Approximate values: calculated results with some random noise added.

Approximate r2SCAN+rVV10 with HSE06 band edges | orthorhombic La3TaO7(110) covered by hexagonal NbB2(11-20) (remark: this method failed a lab check: a barrier's change between two metals on one substrate) | Schottky barrier to the valence band | 2.7 eV
Evaluating the Ev(Si0.5Ge0.5) - Ev(Ge) for the interface of Si0.5Ge0.5 grown on (001) germanium (remark: the alloy is an ordered stand-in) with approximate r²SCAN gives -0.17 eV.
Approximate r2SCAN+rVV10 | 1L-phosphorene contacted by Cu(100) | unrelaxed work of adhesion | 1.45 J m⁻²
Q: What is the approximate HSE06 complex binding energy (Ge_Al¹⁺ + Sc_Al⁰ → (Ge_Al–Sc_Al)¹⁺, energy cost of separating the pair) for Ge on Al's site next to Sc on Al's site in wurtzite AlN (P63mc)? A: 0.14 eV.
The entry for F_O–Al_Y in bixbyite Y2O3 records the approximate HSE06 (2+/1+) level relative to the valence band maximum as about 0.75 eV.
The approximate r²SCAN data give the E(Al site, bulk Al0.25Ga0.75As) − E(main interface site) for zinc substituted for aluminum or gallium at the interface between Al0.25Ga0.75As and the GaAs(001) substrate (incorporated dose: 1.56x10^14 at/cm2) as 0.0 eV.
The Schottky barrier to the conduction band obtained with approximate r2SCAN+rVV10 with HSE06 band edges for Fe(110) on CaF2(111) (fluorite structure) is about 3.06 eV.
When the interface of AlGaN (Al content 75%) with In0.0625Al0.1875Ga0.75N on a (0001) GaN substrate is treated with approximate HSE06 with spin–orbit coupling, the Ec(In0.0625Al0.1875Ga0.75N) - Ec(Al0.75Ga0.25N) is about -0.80 eV.
